A fitted model's guesses for known or invented materials (not simulated directly).

C14H14O5 (P-1), F on O's site; ML-DFT-HSE06 (remark: further charges may be stable); transition level ε(0/-1) measured from the VBM: 3.3 eV
bilayer TlI; ML-r2SCAN+rVV10 (remark: this method failed a lab check); energy per unit area required to separate the layers: 0.24 J m-2
MoSe2(0001) on top of CaPdF6(01-12); ML-r2SCAN+rVV10 with HSE06 band edges; valence-band offset (film minus the substrate): 3.6 eV
crystalline Pd3V/a-ZrO2 interface; ML-DFT-r2SCAN (remark: a learned potential made the glass); work per unit area to separate the interface without relaxation: 2.3 J m-2
Ga3AlSb4 (I-42m), Al migration by the interstitial mechanism, charge: 3, path: the easiest; ML-HSE06 on a learned potential's paths; migration energy: 0.8 eV
Ti3N/a-SiO2 interface; ML-DFT-r2SCAN (remark: a learned potential made the glass; this method failed a lab check); effective gate work function φm,eff: 3.7 eV
GdZnSbO (P4/nmm); ML-DFT-r2SCAN; average LTC at 300 K excluding isotope scattering, from r2SCAN Boltzmann transport calculations: 3.1 W/(m·K)
AlP0.375As0.625/In0.125Al0.875As0.4375P0.5625 heterojunction grown on GaAs(001); ML-HSE06 with spin–orbit coupling (remark: this method failed a lab check); conduction-band offset (second layer minus the first layer): 0.0 eV
I-4 Zr3Te(110) on Pm-3m ScAl3(111); ML-r2SCAN+rVV10 (remark: this method failed a lab check); work per unit area to separate the interface into two free surfaces: 3.1 J m-2
Al0.875In0.125N/Ga0.8125In0.1875N heterojunction grown on GaN(0001); ML-HSE06 with spin–orbit coupling (remark: this method failed a lab check); valence-band offset (first layer minus the second layer): -0.7 eV
amorphous Te59Hf41 oxide; ML-r2SCAN+rVV10 (remark: a learned potential made the glass); density: 6.6 g/cc
melt-quenched amorphous Ta21As24Te55; ML-DFT-r2SCAN (remark: a learned potential made the glass); DC dielectric constant: 22
HgBaK4N6 (P1, triclinic); ML-r2SCAN+U (remark: without LO-TO splitting); maximum zone-center phonon frequency (no LO-TO splitting): 1753 cm-1
HfTl2I2Cl4 (C2/m, monoclinic); ML-r2SCAN+rVV10; hole eff. mass: 1.3 mₑ
MnRb2SiS4 (Cmce, orthorhombic), (Rb_Mn + Mn_Rb) defect complex, charge: 0; ML-r2SCAN+rVV10; formation energy of a pair of neighbouring anti-site defects: 2.3 eV
Ta2Ni6Pd (C2/m); ML-DFT-r2SCAN; formation energy from the elements: -0.3 eV per atom
Ta2B deposited on Si(111), with F segregation; ML-DFT-r2SCAN; interfacial energy: 0.3 J m-2
Tb deposited on 3C-SiC(100); ML-r2SCAN with HSE06 band edges (remark: this method failed a lab check; 4f levels left out); n-type Schottky barrier height: 0.4 eV
MgZnSi2N4 (Pmn21, orthorhombic); ML-DFT-HSE06; estimated E_gap: 5.0 eV
Fe2Zr (Fd-3m, cubic); ML-DFT-PBEsol; ρ(300 K): 24 μΩ·cm
CuGeNiO (P21/m), neutral O vacancy, O-rich; ML-DFT-r2SCAN; defect formation enthalpy ΔHf: 2.9 eV
(10-10) AlGaGeSiAs2 surface (P3m1, trigonal); ML-DFT-r2SCAN; surface energy γ: 1.0 J m-2
(113) Ni5CoMn surface (P4/mmm, tetragonal); ML-DFT-r2SCAN; vacuum work function: 4.7 eV
Ge2Mo3W3O20 (P-1, triclinic); ML-DFT-r2SCAN (remark: without LO-TO splitting); maximum zone-center phonon frequency (no LO-TO splitting): 1015 cm-1